Machine-learning estimates, not calculations

Formula	Functional	Remark	Result
P-62m TaN(11-20) on P4/mmm CoPt(001)	estimated r²SCAN+rVV10	-	work of separation per unit area 3.5 J m-2
film of cubic ZrMo2(110) on cubic CdSe(110)	estimated r²SCAN+rVV10	this method failed a lab check: work of separation	work of separation per unit area 2.3 J m-2
film of orthorhombic Fe3Al2Si4(010) on trigonal PtSe2(0001)	estimated r²SCAN+rVV10	-	work of separation per unit area 1.3 J m-2
film of orthorhombic P2O5(100) on tetragonal Ga2AsP(100) [zincblende (110)]	estimated r²SCAN+rVV10	-	work of separation per unit area 0.2 J m-2
film of tetragonal Hf3Te2(001) on cubic PtP2(100)	estimated r²SCAN+rVV10	this method failed a lab check: work of separation	work of separation per unit area 0.5 J m-2
P4/mmm TaRu(111) on P3121 Te(10-10)	estimated r²SCAN+rVV10	this method failed a lab check: work of separation	work of separation per unit area 2.9 J m-2
I4/mmm La2BiO2(101) on P63/mmc MoTe2(0001)	estimated r²SCAN+rVV10	this method failed a lab check: work of separation	work of separation per unit area 0.5 J m-2
Ir(001)/SiO2(110) (rutile type) interface	estimated r²SCAN+rVV10	this method failed a lab check: a work of adhesion's change between two substrates	interface separation energy 0.9 J m-2
Im-3m V(110) on P63mc CdS(11-20)	estimated r²SCAN+rVV10	this method failed a lab check: work of separation	work of separation per unit area 2.6 J m-2
Ag(111)/MnP-structured PtSi(111) interface	estimated r²SCAN+rVV10	this method has passed no lab check, and failed one on pairs that react	interface separation energy 2.1 J m-2
film of orthorhombic V3B4(001) on cubic YMg(100)	estimated r²SCAN+rVV10	-	work of separation per unit area 2.7 J m-2
film of orthorhombic GdAlO3(100) on fluorite CaF2(110)	estimated r²SCAN+rVV10	-	work of separation per unit area 1.7 J m-2
Re(0001)/bixbyite-structured Sc2O3(110) interface	estimated r²SCAN+rVV10	this method failed a lab check: a work of adhesion's change between two substrates	interface separation energy 1.5 J m-2
Pm-3m NbO(100) on R-3m CuAlO2(01-12)	estimated r²SCAN+rVV10	this method failed a lab check: work of separation	work of separation per unit area 2.1 J m-2
film of tetragonal PtS(101) on cuprite Cu2O(110)	estimated r²SCAN+rVV10	-	work of separation per unit area 1.4 J m-2
Pm-3m VIr3(100) on P-6m2 ZrTe(10-10)	estimated r²SCAN+rVV10	-	work of separation per unit area 2.6 J m-2
film of orthorhombic CrB(111) on tetragonal MoO2(100)	estimated r²SCAN+rVV10	-	work of separation per unit area 2.3 J m-2
film of orthorhombic NiGe(011) on cubic CaSe(100)	estimated r²SCAN+rVV10	this method failed a lab check: work of separation	work of separation per unit area 0.6 J m-2
R-3m Sb2Te2Se(0001) on P42/nmc ZrO2(001)	estimated r²SCAN+rVV10	-	work of separation per unit area 0.3 J m-2
Fm-3m Pd(111) on R32 Ni3Se2(01-12)	estimated r²SCAN+rVV10	-	work of separation per unit area 2.1 J m-2
film of rhombohedral LaAlO3(10-14) on tetragonal ZrO2(100)	estimated r²SCAN+rVV10	-	work of separation per unit area 1.9 J m-2
Pm-3m LaAlO3(110) on Fm-3m RbF(100)	estimated r²SCAN+rVV10	-	work of separation per unit area 0.5 J m-2
film of fcc Au(111) on cubic Ba3SnO(110)	estimated r²SCAN+rVV10	-	work of separation per unit area 1.3 J m-2
film of cubic BaSnO3(100) on monoclinic Ba2ZnO3(001)	estimated r²SCAN+rVV10	-	work of separation per unit area 1.9 J m-2